Machine-learning estimates, not calculations

* rock salt-type KBr(001)/Cr(110) interface: ML-r2SCAN+rVV10 (remark: this method failed a lab check: a work of adhesion's change between two substrates) work of separation 0.3 J/m²
* cubic Au(100)/cubic KCl(110) stack: ML-r2SCAN+rVV10 (remark: this method failed a lab check: work of separation) work of separation 0.4 J/m²
* cubic Ge(100)/rhombohedral MgB₉N(101̄1) stack: ML-r2SCAN+rVV10 work of separation 2 J/m²
* hexagonal Ta₅N₆(0001)/cubic LaMg₃(111) stack: ML-r2SCAN+rVV10 work of separation 3.5 J/m²
* P63/mmc Ta2AlC(0001) on P63/mmc Ru(10-11): ML-r2SCAN+rVV10 work of separation 6.6 J/m²
* monoclinic Ca₃WO₆(001)/cubic CuI(110) stack: ML-r2SCAN+rVV10 work of separation 0.4 J/m²
* cubic CuCl(100)/orthorhombic Sb₂S₃(100) stack: ML-r2SCAN+rVV10 work of separation 0.5 J/m²
* Pm-3m FeCo(110) on Fm-3m ZrC(100): ML-r2SCAN+rVV10 work of separation 2.9 J/m²
* Os(0001) on LiAlO2(100) (γ-LiAlO2 structure): ML-r2SCAN+rVV10 (remark: this method failed a lab check: a work of adhesion's change between two substrates) work of separation 0.7 J/m²
* P63/mmc Re(10-10) on P63/mcm Nb5N6(10-10): ML-r2SCAN+rVV10 work of separation 3.8 J/m²
* C2/m NbSb2(001) on Immm Li2PdO2(001): ML-r2SCAN+rVV10 (remark: this method failed a lab check: work of separation) work of separation 1.3 J/m²
* orthorhombic SrNbO₃(010)/tetragonal SrZnF₄(001) stack: ML-r2SCAN+rVV10 (remark: this method failed a lab check: work of separation) work of separation 1.5 J/m²
* cubic RhSi(100)/tetragonal V₃S(100) stack: ML-r2SCAN+rVV10 work of separation 3.2 J/m²
* tetragonal RuO₂(101)/tetragonal Mo₂N(100) stack: ML-r2SCAN+rVV10 work of separation 2.9 J/m²
* cubic LiTl(100)/trigonal La₂O₃(0001) stack: ML-r2SCAN+rVV10 (remark: this method failed a lab check: work of separation) work of separation 1.1 J/m²
* trigonal Si₃N₄(101̄0)/cubic TlCl(110) stack: ML-r2SCAN+rVV10 work of separation 1.6 J/m²
* cubic TiN(100)/cubic TiCoSb(100) stack: ML-r2SCAN+rVV10 (remark: this method failed a lab check: work of separation) work of separation 2.1 J/m²
* hexagonal Mg(0001)/rhombohedral SrCN₂(011̄2) stack: ML-r2SCAN+rVV10 (remark: this method failed a lab check: work of separation) work of separation 0.5 J/m²
* R-3m Ba3P2O8(0001) on R-3c RhF3(01-12): ML-r2SCAN+rVV10 work of separation 0.6 J/m²
* cubic PrB₆(111)/cubic CsCl(110) stack: ML-r2SCAN+rVV10 (remark: this method failed a lab check: work of separation) work of separation 0.4 J/m²
* Fm-3m Cu(111) on P-3m1 ZrS2(0001): ML-r2SCAN+rVV10 (remark: this method failed a lab check: work of separation) work of separation 0.9 J/m²
* tetragonal CuBSe₂(101)/orthorhombic FeAs₂(010) stack: ML-r2SCAN+rVV10 work of separation 0.8 J/m²
* cubic PaIr₃(111)/hexagonal Ti₂AlN(0001) stack: ML-r2SCAN+rVV10 work of separation 5.8 J/m²
* cubic CaO(100)/cubic MgTe₂(100) stack: ML-r2SCAN+rVV10 work of separation 0.4 J/m²
* TiSi₂(111) [Fddd]/cubic LuMg(100) stack: ML-r2SCAN+rVV10 work of separation 3.2 J/m²
* cubic Nb₃Te(111)/hexagonal Ti(101̄0) stack: ML-r2SCAN+rVV10 work of separation 4.2 J/m²
* I-42d ZnSnAs2(110) on Fd-3m Ge(100): ML-r2SCAN+rVV10 work of separation 1.2 J/m²
* tetragonal Ta₂Ni(110)/trigonal Se(101̄0) stack: ML-r2SCAN+rVV10 (remark: this method failed a lab check: work of separation) work of separation 4.3 J/m²
* cubic PdAs₂(100)/rhombohedral CaUO₄(011̄2) stack: ML-r2SCAN+rVV10 (remark: this method failed a lab check: work of separation) work of separation 0.9 J/m²
* orthorhombic BaZnOS(110)/SiC(110) [F4̄3m] stack: ML-r2SCAN+rVV10 work of separation 3.1 J/m²
* rhombohedral Ba₃W₂O₉(112̄0)/orthorhombic AlTaO₄(001) stack: ML-r2SCAN+rVV10 work of separation 0.6 J/m²
* hexagonal NiSb(101̄1)/tetragonal PrOBr(001) stack: ML-r2SCAN+rVV10 (remark: this method failed a lab check: work of separation) work of separation 0.5 J/m²